# Surrogate-model predictions for materials that may not exist (not first-principles results)

[ML-r2SCAN] Ge(100) contacted by ReB2: interface energy = 2.70 J/m²
[ML-r2SCAN] AlN(0001) contacted by VNi2Ga: interface energy = 2.19 J/m²
[ML-r2SCAN] InAlP2(001) contacted by Nb: interface energy = -0.47 J/m²
[ML-r2SCAN] PdCu3 on GaP(110): interface energy = 0.75 J/m²
[ML-r2SCAN] NiSi2 on Ge(111): interface energy = 0.67 J/m²
[ML-r2SCAN] H-terminated diamond(110) contacted by Sc5Si3: interface energy = 0.67 J/m²
[ML-r2SCAN] Cd2SeTe(110) contacted by V3Pt: interface energy = 1.26 J/m²
[ML-r2SCAN] ZnO(000-1) contacted by HfSi2: interface energy = -3.13 J/m²
[ML-r2SCAN] Sc5Si3 on CdS(000-1): interface energy = -1.66 J/m²
[ML-r2SCAN] Si(110) contacted by Nb3Pt, with interfacial Ge: interface energy = 0.41 J/m²
[ML-r2SCAN] 3C-SiC(110) contacted by Ti4P3: interface energy = 2.35 J/m²
[ML-r2SCAN] Ca5Au2 on AlGaN2(10-10): interface energy = 0.36 J/m²
[ML-r2SCAN] InGaP2(001) contacted by HfC: interface energy = 0.50 J/m²
[ML-r2SCAN] ZnO(000-1) contacted by ZrAs: interface energy = -2.64 J/m²
[ML-r2SCAN] Si(100) contacted by RhPb: interface energy = -0.52 J/m²
[ML-r2SCAN] N-terminated diamond(111) contacted by ZrZn2: interface energy = 3.90 J/m²